# Values estimated by a neural network for known or invented materials (not first-principles results)

ML-DFT (r2SCAN) gives NaGaSbH in P3m1 a CBM effective mass of 0.13 m_e.
ML-DFT (r2SCAN) gives BiMg2AlTe2 in P3m1 a CBM effective mass of 0.14 m_e.
ML-r2SCAN+rVV10 predicts that Cu3Te4Cl4 in Cmce has a CBM effective mass of 1.5 m_e.
ML-DFT (r2SCAN) gives Na20La5Ce15Te16Se24 in P-1 a CBM effective mass of 12 m_e.
ML-DFT (r2SCAN) predicts that Cu2C2P3H2Br2 in C2/c has a CBM effective mass of 2.2 m_e.
ML-DFT (r2SCAN) predicts that Ni5Nb4O15 in P-3m1 has a CBM effective mass of 3 m_e.
ML-DFT (r2SCAN) gives Ca2LaCd2Ge2O8(AsO4) in Ibca a CBM effective mass of 0.4 m_e.
ML-r2SCAN+rVV10 gives U(SiH4)4 in Cmcm a CBM effective mass of 3 m_e.
ML-DFT (r2SCAN) gives Gd2Bi4O9 in C2 a CBM effective mass of 0.7 m_e.
ML-DFT (r2SCAN) gives PuI2Br in P3m1 a CBM effective mass of 14 m_e.
ML-r2SCAN+rVV10 gives RbGa(NH2)4 in P4/n a CBM effective mass of 0.4 m_e.
ML-r2SCAN+rVV10 gives Na2TlHBr6 in R3 a CBM effective mass of 0.7 m_e.
ML-r2SCAN+rVV10 gives Sr2ZnSb2 in Ibam a CBM effective mass of 0.5 m_e.
ML-DFT (r2SCAN) predicts that CuCaHfSnO6 in F-43m has a CBM effective mass of 5 m_e.
ML-DFT (r2SCAN) gives Na6LiLa3Te6S2 in C2/m a CBM effective mass of 0.7 m_e.
ML-HSE06 with spin-orbit coupling where it matters, over all directions predicts that K3DyNb2O8 in P-3m1 has a CBM effective mass of 0.9 m_e.
ML-r2SCAN+U+rVV10 gives Sr2MnBr6 in P21/c a CBM effective mass of 4 m_e.
ML-r2SCAN+rVV10 gives Cu2ZnSiS4 in C2/m a CBM effective mass of 0.4 m_e.
ML-r2SCAN+U gives CoScZrO5 in Cc a CBM effective mass of 8 m_e.
ML-HSE06+SOC gives CuB2Te6AsSe4 in P-1 a CBM effective mass of 0.6 m_e.
ML-r2SCAN+U gives Ca2TiMoO6 in P21/c a CBM effective mass of 1.2 m_e.
ML-DFT (r2SCAN) predicts that CaNbO2N in C2/m has a CBM effective mass of 1.2 m_e.
ML-r2SCAN+rVV10 predicts that Tl2La2ZrS6 in C2/m has a CBM effective mass of 1.2 m_e.
ML-DFT (r2SCAN) predicts that Sr2Ta2Ga4Si3O19 in P-1 has a CBM effective mass of 1.6 m_e.
ML-DFT (r2SCAN) gives Ca3Ag2Al4O14 in C2/c a CBM effective mass of 7 m_e.
ML-r2SCAN+rVV10 gives RbInSbH in R3m a CBM effective mass of 0.11 m_e.
ML-r2SCAN+rVV10 gives C18H10F2Re2O in P-1 a CBM effective mass of 9 m_e.
ML-r2SCAN+rVV10 gives Ga2Te5 in P-3m1 a CBM effective mass of 0.24 m_e.
ML-DFT (r2SCAN) gives CsWO3F in P-6 a CBM effective mass of 2.3 m_e.
ML-DFT (r2SCAN) gives Sr5HfV3S13 in C2221 a CBM effective mass of 5 m_e.
ML-DFT (r2SCAN) gives Be4H7Cl in Pmn21 a CBM effective mass of 0.9 m_e.
ML-r2SCAN+U predicts that NaMnCrF6 in P-31c has a CBM effective mass of 23 m_e.